Calculated results with some random noise added

- zinc-blende ZnTe, Cl_Te-V_Te complex: approximate HSE06 (remark: Cl_Te–v_Te(0) can rearrange into a lower defect; the host may rearrange around Cl_Te–v_Te(0); v_Te can rearrange into a lower defect) binding energy for all-neutral constituents 1.68 eV
- polar orthorhombic HfO2, Ti occupying one Hf site adjacent to the Al-on-Hf substitution: approximate HSE06 (remark: Al_Hf–Ti_Hf(-8) may not be converged; some electrons of Al_Hf–Ti_Hf(-8) may be the host's own) binding energy (attraction positive) for Al_Hf(-1) + Ti_Hf(-2) + 5 e⁻ → Al_Hf–Ti_Hf(-8) 0.72 eV
- quartz (SiO2) (P3221), nearest-neighbor pair of a Sn_Si substitution and carbon substituting for silicon: approximate HSE06 (remark: the host may rearrange around C_Si–Sn_Si(-1)) complex binding energy, C_Si(0) + Sn_Si(-1) → C_Si–Sn_Si(-1) 1.18 eV
- wurtzite GaN, complex of the Fe_Ga substitutional defect and Mg on the Ga sublattice at nearest-neighbour separation: approximate HSE06 association energy for Fe_Ga(0) + Mg_Ga(-1) → Fe_Ga–Mg_Ga(-1) -0.11 eV
- diamond, first-neighbour pair formed by an extra H atom between lattice sites and the Al_C substitutional defect: approximate HSE06 binding energy (positive if they attract) (between neutral defects) 3.11 eV
- 4H-SiC, aluminum substituting for silicon paired with chlorine on the carbon site: approximate HSE06 pair binding energy at total charge -1 1.3 eV
- monoclinic ZrO2 (P21/c), Nb at a site normally held by Zr with an empty O lattice site as its nearest neighbour: approximate HSE06 complex binding energy for total charge +2 -0.04 eV
- HfZrO4 (Pc), V_O-H_i complex, an ordered alloy: approximate HSE06 binding energy (attraction positive) for v_O(+2) + H_i(+1) → v_O–H_i(+3) -0.2 eV
- zinc-blende InP (F-43m), C substituting for P paired with Mg in place of one In atom: approximate HSE06 pair binding energy for a Fermi level at mid-gap -0.52 eV
- rock-salt MgO, complex of B at a site normally held by Mg and B occupying one Mg site at nearest-neighbour separation: approximate HSE06 fixed-charge binding energy for B_Mg(+1) + B_Mg(+1) → B_Mg–B_Mg(+2) 0.36 eV
- orthorhombic Si2N2O, nearest-neighbour pair of the O_N substitutional defect and substitutional O on the N site: approximate HSE06 (remark: the host may rearrange around O_N–O_N(0)) binding energy (positive if they attract) (Fermi level at mid-gap) -0.43 eV
- sphalerite-type CdTe, In on Cd's site next to interstitial H: approximate HSE06 binding energy (positive if they attract) (In_Cd(+1) + H_i(+1) → In_Cd–H_i(+2)) -0.39 eV
- diamond cubic Si (Fd-3m), complex of boron at a silicon site and an extra, interstitial silicon atom: approximate HSE06 binding energy (positive if they attract) (between neutral defects) 1.76 eV
- cubic Sc2O3 (Ia-3), nearest-neighbor pair of Zr in place of one Sc atom and a F_O substitution: approximate HSE06 complex binding energy, F_O(-1) + Zr_Sc(-1) → F_O–Zr_Sc(-2) 0.06 eV
- c-BN, complex of a missing N atom and a H atom at an interstitial site: approximate HSE06 (remark: the atom fills the vacancy; v_N–H_i can rearrange into a lower defect; v_N can rearrange into a lower defect) complex binding energy with E_F at mid-gap 3.31 eV
- sapphire (Al2O3), complex of Ca replacing an Al atom and an Y atom occupying an Al site: approximate HSE06 binding energy with the Fermi level at the conduction band's bottom 0.22 eV